Estimated by a model fitted to DFT

| Compound | System | Method | Activation energy for migration [eV] |
|---|---|---|---|
| β-Si3N4 | Pt interstitial with charge +2 | estimated r2SCAN | 0.68 |